Machine-learning estimates, not calculations

FeB-type ZrGe (010) with a Chevrel-phase Mo₃Te₄ (101̄1) overlayer
functional: ML-estimated r²SCAN+rVV10
W_sep: 1.35 J/m^2

orthorhombic PdS₂ (001) with a palmierite-type Sr₃V₂O₈ (011̄5) overlayer
functional: ML-estimated r²SCAN+rVV10
W_sep: 0.38 J/m^2

hexagonal ScB₂ (112̄0) with a body-centered tetragonal Pa (101) overlayer
functional: ML-estimated r²SCAN+rVV10
W_sep: 4.51 J/m^2

trigonal Co₂AlSi₂ (112̄0) with a tetragonal FePd (101) overlayer
functional: ML-estimated r²SCAN+rVV10
W_sep: 3.6 J/m^2

cubic HfPdSn (100) with a cubic Ti₂C (100) overlayer
functional: ML-estimated r²SCAN+rVV10
remark: this method failed a lab check: work of separation
W_sep: 3.03 J/m^2

body-centered cubic Mo (110) with a cubic PdCu₃ (111) overlayer
functional: ML-estimated r²SCAN+rVV10
W_sep: 4.13 J/m^2

orthorhombic La₂TiO₅ (001) with a D03 LaMg₃ (110) overlayer
functional: ML-estimated r²SCAN+rVV10
remark: this method failed a lab check: work of separation
W_sep: 1.41 J/m^2

film of Pt₃Sn (111) on ZnF₂ (110)
functional: ML-estimated r²SCAN+rVV10
remark: this method failed a lab check: a work of adhesion's change between two substrates
W_sep: 0.77 J/m^2

cubic RbAu (100) with a CrB-type NiB (010) overlayer
functional: ML-estimated r²SCAN+rVV10
remark: this method failed a lab check: work of separation
W_sep: 1.31 J/m^2

P42/mnm MoO2(100) on Pm-3m Cu3Au(110)
functional: ML-estimated r²SCAN+rVV10
W_sep: 1.29 J/m^2

CsCl-type VTc (111) with a pyrochlore Bi₂Ru₂O₇ (111) overlayer
functional: ML-estimated r²SCAN+rVV10
W_sep: 3.69 J/m^2

hexagonal MoTe₂ (0001) with a rhombohedral NiS (112̄0) overlayer
functional: ML-estimated r²SCAN+rVV10
remark: this method failed a lab check: work of separation
W_sep: 0.42 J/m^2

hexagonal TaS₂ (0001) with a cubic ScAl₃ (111) overlayer
functional: ML-estimated r²SCAN+rVV10
W_sep: 1.78 J/m^2

Fm-3m K2SnCl6(100) on I-42m Ag2BaGeS4(001)
functional: ML-estimated r²SCAN+rVV10
W_sep: 0.34 J/m^2

F-43m CdTe(110) on R-3c LaAlO3(10-14)
functional: ML-estimated r²SCAN+rVV10
W_sep: 0.52 J/m^2

cubic GaAs (110) with a cubic NbC (100) overlayer
functional: ML-estimated r²SCAN+rVV10
remark: this method failed a lab check: work of separation
W_sep: 0.69 J/m^2